# Learned estimates of DFT results for possibly hypothetical materials

- hexagonal Ru (space group P6₃/mmc), copper dissolved at low concentration: ML-r2SCAN E_sol relative to the pure solute element 0.90 eV
- CaSr(CO3)2 (space group R-3), O vacancy: ML-r²SCAN with HSE06 band edges (remark: further charges may be stable) transition level ε(-/0) measured from the VBM 5.79 eV
- monoclinic Ag₂CdGeSe₂S₂ (space group C2), (100) surface: ML-r2SCAN surface formation energy 0.27 J m⁻²
- In₀.₁₈₇₅Ga₀.₈₁₂₅As₀.₆₈₇₅Sb₀.₃₁₂₅/Si, strained to Ge (110): ML-HSE06 with spin–orbit coupling (remark: this method failed a lab check) conduction band offset (Si relative to In₀.₁₈₇₅Ga₀.₈₁₂₅As₀.₆₈₇₅Sb₀.₃₁₂₅) -0.29 eV
- AgIn5S8 (space group C2): ML-r²SCAN+rVV10 rigidity modulus 15.9 GPa
- AlSb(001) with a Ta₅B₆ overlayer: ML-r2SCAN areal energy density of the interface 1.63 J m⁻²
- monoclinic ordered ZnSiSb₀.₅As₁.₅ (space group C2): ML-r²SCAN+rVV10 direction-averaged phonon thermal conductivity of the isotopically pure crystal at 300 K from the Boltzmann transport equation with r2SCAN 17.6 W m-1 K-1
- GaN(101̄0) with an Er₃Si₅ overlayer: ML-r2SCAN areal energy density of the interface 0.12 J m⁻²
- amorphous HfO₂-SiO₂-Y₂O₃ (molar ratio 60.3:33.9:5.8): ML-r2SCAN (remark: a learned potential made the glass) static k value 12.9
- Ba6Ca3GeP6O25 (space group Pmn21): ML-r2SCAN static relative permittivity 10.8
- SrHf₀.₅Sn₀.₅O₃/BaHf₀.₇₅Sn₀.₂₅O₃, strained to SrZrO₃ (001): an ML model of a dielectric-dependent hybrid with spin–orbit coupling (remark: this method failed a lab check) conduction band offset (BaHf₀.₇₅Sn₀.₂₅O₃ relative to SrHf₀.₅Sn₀.₅O₃) -0.27 eV
- monoclinic Ti₈O₂N₃ (space group C2/m), (101) surface: ML-RPBE Ead of O using RPBE -2.88 eV